| Crystal | Symmetry | System | Functional | Ionization energy [eV] |
|---|---|---|---|---|
| ScI(IH) | Pnma | (0 1 0) slab | ML-r2SCAN | 6.26 |
| (0 0 1) K$_{2}$Ca(SO$_{3}$)$_{2}$·2H$_{2}$O surface | P-1 | - | ML-r²SCAN+rVV10 | 5.88 |
| (0001) SrMg$_{2}$N$_{2}$ surface | P-3m1 | - | ML-r2SCAN | 3.27 |
| (1 1 0) sodium bromide surface | F-43m | - | ML-r²SCAN+rVV10 | 6.92 |
| SiOS | I212121 | (101) surface | ML-r²SCAN+rVV10 | 6.68 |
| (1 1 -1) V$_{2}$N$_{3}$F surface | P-1 | - | ML-r2SCAN | 6.85 |
| Hg2Mo2O7 | P-1 | (010) surface | ML-r2SCAN | 7.53 |
| (1 1 0) cubic double perovskite strontium magnesium tungstate surface | - | - | ML-r2SCAN | 5.95 |
| (0 1 -1) Ni$_{3}$Sb$_{2}$O$_{8}$ surface | P-1 | - | ML-r²SCAN+U+rVV10 | 6.69 |
| (10-10) BeNiAl$_{4}$O$_{8}$ surface | P6$_{3}$mc | - | ML-r²SCAN+U | 6.13 |
| CrAgAsO5 | C2/c | (110) surface | ML-r²SCAN+rVV10 | 6.32 |
| (10-11) LiTaWO$_{6}$ surface | R3 | - | ML-r2SCAN | 7.83 |
| (2 1 0) Mg$_{3}$CdSe$_{4}$ surface | P-43m | - | ML-r2SCAN | 5.91 |
| (1 0 0) cadmium diarsenide surface | P1 | - | ML-r2SCAN | 4.61 |
| Sr2Cd4Pt3O12 | Pbca | (001) surface | ML-r2SCAN | 4.27 |
| (1 0 0) Ba$_{24}$RhGa$_{5}$I$_{30}$ surface | C2/m | - | ML-r2SCAN | 3.44 |
| (1 1 2) K$_{2}$PtGe$_{5}$S$_{12}$ surface | P4/nbm | - | ML-r2SCAN | 5.20 |
| (0 0 1) Li$_{5}$BSe$_{4}$ surface | Pbca | - | ML-r2SCAN | 5.27 |
| (1 1 -1) K$_{3}$MoN$_{3}$ surface | C2/m | - | ML-r2SCAN | 2.35 |
| AgVO3 | P21/m | (001) surface | ML-r2SCAN | 6.51 |
| (1 1 2) Li$_{2}$Si$_{3}$GeC$_{3}$N surface | P-1 | - | ML-r2SCAN | 4.13 |
| (0 1 0) CuGaTeO surface | Cc | - | ML-r²SCAN+rVV10 | 5.04 |
| (0 0 1) RbSbS$_{3}$ surface | Pnma | - | ML-r²SCAN+rVV10 | 5.37 |
| (2 0 1) RaLa$_{2}$PtO$_{5}$ surface | P4/mbm | - | ML-r²SCAN+rVV10 | 3.74 |